Machine-learning estimates, not calculations

With surrogate HSE06, we obtain for tantalum replacing a gallium atom beside a magnesium atom occupying a gallium site in cubic GaAs a Fermi-level-dependent binding energy at the conduction band's bottom of 0.07 eV.
Calculations on a single Ta atom replacing Zr adjacent to Al substituting for Zr in Hf0.5Zr0.5O2 in hafnia's polar orthorhombic form, with Hf and Zr in alternate (001) planes with ML-predicted HSE06 (remark: shallow levels aren't counted) yield a (0/-1) level measured from the valence band maximum of 4.96 eV.
Calculations on Ni interstitial in the +1 charge state in 4H-SiC with ML-HSE06 yield a rate-limiting migration barrier of 1.75 eV.
Calculations on interstitial Co directly beside Ta occupying one Ca site in fluorite CaF2 with ML-HSE06 yield a binding energy evaluated at mid-gap of -0.09 eV.
With ML-HSE06, we obtain for Be at an interstitial site immediately neighbouring Zr substituting for Si in Si-I a binding energy (positive if they attract) (between neutral defects) of 0.46 eV.
With ML-estimated r2SCAN, we obtain for mobile interstitial Hf in charge state +2 in ZnS (zinc-blende) a kinetic barrier to long-range diffusion of 1.4 eV.
Calculations on a complex of zinc substituting for beryllium and a hydrogen atom at an interstitial site in bromellite (BeO) with surrogate HSE06 (remark: shallow levels aren't counted) yield a thermodynamic -1/-3 level above the valence band of 9.06 eV.
Calculations on Mg replacing a Hf atom paired with a K atom at an interstitial site in monoclinic HfO2 with ML-estimated HSE06 yield a binding energy (positive if they attract) (between neutral defects) of 4.9 eV.